Compound  Symmetry  Case  Method  Remark  Result
Pd2CoSe6  C2/m  -  ML-r²SCAN+rVV10  without LO-TO splitting  highest optical phonon frequency at Γ 270 cm-1
ordered Mg0.125Zn0.875S  F-43m  Mg hopping between interstitial positions, ion charge: 2, path: the easiest  ML-HSE06 on a learned potential's paths  -  diffusion energy barrier 0.97 eV